Compound & Space group & System & Functional & Energy of formation [eV] \\
\hline
Sc3AlP & Pm-3m, cubic & neutral scandium-site vacancy (VSc), Sc-rich regime & ML-r2SCAN+rVV10 & 1.51 \\
Mg2SnHfN4 & I-4m2, tetragonal & neutral nitrogen-site vacancy (VN), N-rich regime & ML-r²SCAN & 2.41 \\
Zn3Fe4Co8Pd6 & P-42m, tetragonal & neutral palladium-site vacancy (VPd), Pd-rich regime & ML-r²SCAN & 1.30 \\
La3Co4O12 & R-3c & neutral O vacancy, O-rich & ML-r²SCAN & 0.96 \\
Ni6Fe3S8 & R-3m, rhombohedral & neutral iron-site vacancy (VFe), Fe-rich regime & ML-r²SCAN & 0.76 \\
Hf2YN & P63/mmc, hexagonal & neutral nitrogen-site vacancy (VN), N-rich regime & ML-r²SCAN & 4.43 \\
Fe7Co4Ga & P4/mmm, tetragonal & neutral cobalt-site vacancy (VCo), Co-rich regime & ML-r²SCAN & 1.86 \\
K2In2Cu4F13 & C2/m, monoclinic & neutral copper-site vacancy (VCu), Cu-rich regime & ML-r²SCAN & -0.07 \\
Y4Zr3N8 & P4132, cubic & neutral nitrogen-site vacancy (VN), N-rich regime & ML-r²SCAN & 2.83 \\
PuTiSn & Pnma, orthorhombic & neutral plutonium-site vacancy (VPu), Pu-rich regime & ML-r²SCAN & 2.41 \\
CaHf7O15 & P-1, triclinic & neutral calcium-site vacancy (VCa), Ca-rich regime & ML-r²SCAN & 9.86 \\
Ho3Sc2Al4 & P63/mcm, hexagonal & neutral holmium-site vacancy (VHo), Ho-rich regime & ML-r²SCAN & 2.29 \\